Values estimated by a neural network

Calculations on LiSc5Sb2Se7 (space group I4mm) with ML-r2SCAN+rVV10 yield a highest plasma frequency of 4.17 eV.